Properties predicted by machine learning for possibly hypothetical materials (not first-principles results).

| formula | symmetry | case | functional | remark | result |
|---|---|---|---|---|---|
| Mn3BN3 | P63/mmc | Mn vacancy | ML-r2SCAN with HSE06 band edges | further charges may be stable | (0/1−) CTL above the VBM 0.79 eV |
| MgPdZn₂(111) slab | Fm3̄m, #225 | - | ML-RPBE | - | RPBE adsorption energy of H 0.06 eV |
| MgGa2O4 | P4122 | - | ML-r2SCAN+U | - | predicted bandgap energy 3.67 eV |
| BaBe₂Nb₂Mo₆O₂₀(100) slab | C2/c, #15 | - | ML-r2SCAN | - | E_surf 1.10 J/m^2 |
| CaMn₂ | P6₃/mmc, #194 | single Mn ↔ Ca site swap, charge: 0 | ML-r2SCAN | - | formation energy of a close antisite pair 1.59 eV |
| Ca3Au | Cmcm | - | ML-r2SCAN+rVV10 | - | predicted bandgap energy 0.00 eV |
| Ba₃P₂O₈ (0001)/CuInS₂ (103) | - | - | ML-r2SCAN+rVV10 with HSE06 band edges | - | band offset VBM(Ba₃P₂O₈) − VBM(CuInS₂) -1.49 eV |
| GeP₂Se₆ | R3, #146 | - | ML-HSE06 | - | high-frequency dielectric constant ε∞ 8.7 |
| In3SbSe3 | Pnma | Sb on Se's site | ML-r2SCAN with HSE06 band edges | further charges may be stable | (0/1−) CTL above the VBM 0.48 eV |
| TiNi₇(103) slab | P4/mmm, #123 | - | ML-r2SCAN | - | electron work function 4.63 eV |
| PrZn₃P₃ | P6₃/mmc, #194 | - | ML-r2SCAN | - | compression modulus 80 GPa |
| glassy Co₂₆H₁₈Nb₂₅Ni₃₁ (density 2.561 g/cm³) | - | - | ML-r2SCAN | a learned potential made the glass | DC dielectric constant 17.2 |